Note: every value here is a machine-learned estimate of the named method's result; none was calculated or measured. Some random noise has been added.

The work of separation after relaxation obtained with ML-r2SCAN for an overlayer of molybdenum (110) on bixbyite-type yttrium oxide (110) with manganese at a coverage of 0.42 ML at the buried interface (remark: not checked against measurements) is 2.37 J m-2.
For tantalum at an interstitial site at the interface between rhenium and silicon (110) (remark: an idealized interface), ML-r2SCAN gives the segregation energy (minimum dopant energy over interface sites minus its energy within the semiconductor) as -2.8 eV.
Density functional theory with ML-r2SCAN+rVV10 puts the work of separation after relaxation for an interface holding chlorine at 11.8 atoms per nm² between silver (111) and N-terminated ε-Fe2N-type ditantalum nitride (11-21) (remark: this method has passed no lab check, and failed one on pairs that react) at 1.7 J m-2.
Checked the ML-HSE06 binding energy (positive if they attract) (between neutral defects) for the tantalum-oxygen pair (Taᵢ–O_Si) in zinc-blende SiGe (F4̄3m, an ordered alloy) and got about 2.74 eV.
For the segregation energy (negative when the best interface site is more stable than a site inside the semiconductor) of an interface between Yb3Ge5 and silicon (111) containing one lithium atom in an interstitial position (remark: an idealized interface), ML-r2SCAN yields -0.2 eV.
The ML-r2SCAN value of the segregation energy per atom (most stable interface position minus a position inside the semiconductor) for a substitutional bismuth atom at the interface that SiGe (001) forms with Rh2Ge (remark: an idealized interface) is about -1.2 eV.
[ML-HSE06] The binding energy of the complex for neutral pair from neutral constituents (energy released on pairing) for Bi on Si's site next to interstitial H in zinc-blende SiGe (F-43m, an ordered alloy) is 0.3 eV.
The ML-r2SCAN functional places the work of separation for indium (101) in contact with orthorhombic perovskite-type lanthanum gallate (120) across an interface containing 6.1e14 atoms/cm² of nitrogen (remark: not checked against measurements) at 1.08 J m-2.
In this work, the segregation energy (minimum dopant energy over interface sites minus its energy within the semiconductor) for substitutional aluminum on the Si site at the buried interface of scandium-covered SiGe (110) (remark: an idealized interface) at the ML-r2SCAN level is -0.6 eV.
The complex binding energy for neutral pair from neutral constituents (positive = bound) obtained with ML-HSE06 for interstitial B next to interstitial Cu in HfZrO4 (Pc, an ordered alloy) is -0.8 eV.
For the work of separation (relaxed separated slabs minus the joined interface, per unit area, with the impurity on its preferred side) for the titanium nitride (001)/anti-CdI2-type tantalum hemicarbide (01-11) interface with 6.7 atoms of chlorine per square nanometre (remark: not checked against measurements), the ML-r2SCAN value is 0.3 J m-2.
Property: separation energy per unit area (after relaxation, impurity kept on the side that minimizes the energy); system: osmium (0001) on δ-MoN-type molybdenum mononitride (10-10) with 7.0 titanium atoms per square nanometre between them (remark: this method has passed no lab check, and failed one on pairs that react); ML-r2SCAN+rVV10 value: about 3.7 J m-2.
Note that the ML-HSE06 E<sub>b</sub> (neutral defects, positive if bound) for a vacancy of S next to C on S's site in zinc-blende ZnS (F-43m) is 3.05 eV.
We report the ML-r2SCAN interfacial dopant segregation energy for interstitial carbon at the buried interface of Ti3Ga (relaxed from COD 1523233)-covered silicon (111) (remark: an idealized interface) as about -2.8 eV.
The ML-r2SCAN+rVV10 functional places the separation energy per unit area (after relaxation, impurity kept on the side that minimizes the energy) for the silver (001)/C40-type niobium disilicide (11-21) interface with oxygen at a coverage of 1.00 ML (remark: this method has passed no lab check, and failed one on pairs that react) at about 0.6 J m-2.
[ML-HSE06] The binding energy of the complex for neutral pair from neutral constituents (positive means attraction) for a nearest-neighbor Sc_i–P_O pair in beta-Ga2O3 is 1.9 eV.
Estimated dopant segregation energy for the niobium interstitial in the interfacial region of gadolinium monosilicide/germanium (110) (remark: an idealized interface) (ML-r2SCAN): about -4.1 eV.
